Approximate values from a learned model (not simulated directly):

Compound & Theory & Remark & Predicted Tauc gap energy E_T [eV] \\
\hline
Hf0.47Zr0.32Mg0.16Sr0.05O1.634N0.104 glass & ML-r2SCAN with HSE06's shift & a learned potential made the glass; this method failed a lab check & 4.47 \\
58SnO2-24ZnO-12MgO-6WO3 glass (mol%) & ML-r2SCAN with HSE06's shift & a learned potential made the glass; this method failed a lab check & 2.79 \\
amorphous Al39La29Hf18Si14 oxide & ML-r2SCAN with HSE06's shift & a learned potential made the glass; this method failed a lab check & 6.00 \\
Nb57Se20Zr23 glass & ML-r2SCAN with HSE06's shift & a learned potential made the glass; this method failed a lab check & 2.76 \\
Ga27Te26Se47 glass & ML-r2SCAN with HSE06's shift & a learned potential made the glass; this method failed a lab check & 1.01 \\
amorphous As7Bi93 & ML-r2SCAN with HSE06's shift & a learned potential made the glass; this method failed a lab check & 0.76 \\
Al0.43Si0.42Y0.15O0.927N0.522 glass & ML-r2SCAN with HSE06's shift & a learned potential made the glass; this method failed a lab check & 4.90 \\
59ZrO2-15.6Al2O3-25.4SiO2 glass (mol%) & ML-r2SCAN with HSE06's shift & a learned potential made the glass; this method failed a lab check & 5.42 \\
90.1SnO2·5.5In2O3·4.4Ga2O3 glass & ML-r2SCAN with HSE06's shift & a learned potential made the glass; this method failed a lab check & 2.20 \\
Ge39S19Sb9Te33 glass & ML-r2SCAN with HSE06's shift & a learned potential made the glass; this method failed a lab check & 0.54 \\
amorphous Si62Fe22Nb16 oxide & ML-r2SCAN with HSE06's shift & a learned potential made the glass; this method failed a lab check & 4.68 \\
78SiO2·17HfO2·5ZrO2 glass & ML-r2SCAN with HSE06's shift & a learned potential made the glass; this method failed a lab check & 6.17 \\